compound  space group  theory  elastic constant (C44) [GPa]
Au10Zn2Sc3Y9  P2_12_12_1, No. 19  ML-r2SCAN meta-GGA  29
Ga9In3Zn2Mn3Sr  Pm, No. 6  ML-r2SCAN+rVV10  35
Al2Co2La3N3  I4/mmm, No. 139  ML-r2SCAN meta-GGA  65
CoMg6Ge5  P2/m, No. 10  ML-r2SCAN meta-GGA  26
YPd5Si2  Immm  ML-r2SCAN meta-GGA  52
Nb4Na4O11  P4/mmm, No. 123  ML-r2SCAN meta-GGA  63
Ag2Ni2Ba7  P-1, No. 2  ML-r2SCAN meta-GGA  7
Ba2Ge5  C2/c  ML-r2SCAN meta-GGA  20
HfSiAsS2  C2/m, No. 12  ML-r2SCAN+rVV10  12
C4H10CaN8O6  P-1, No. 2  ML-r2SCAN+rVV10  14
Bi2ZnMnO6  R3  ML-r2SCAN+U  36
Cu5Y3  P-62m, No. 189  ML-r2SCAN meta-GGA  24
Sr4CaMgSi4N7  Pmm2  ML-r2SCAN meta-GGA  42
TiAlCsO4  Imm2, No. 44  ML-r2SCAN meta-GGA  17
Rh6La5  Cmmm, No. 65  ML-r2SCAN meta-GGA  17
SnBa5O6  C2/m, No. 12  ML-r2SCAN meta-GGA  35
Zr2ON  C2/c, No. 15  ML-r2SCAN meta-GGA  121
GaNiRh2  Fm-3m, No. 225  ML-r2SCAN meta-GGA  123
Al5ZnCa5  P-6m2, No. 187  ML-r2SCAN meta-GGA  24
Pd2FeMgS6  P6_3/mmc, No. 194  ML-r2SCAN meta-GGA  21
Mo2Ti3BaP6O24  P1, No. 1  ML-r2SCAN+U  51
Fe7Ga2In4Sc4  P4/mmm, No. 123  ML-r2SCAN meta-GGA  61
Sn15Co7As13P3  I4/mmm, No. 139  ML-r2SCAN+rVV10  38
Pb3Sb2O8  I4_1/a, No. 88  ML-r2SCAN meta-GGA  38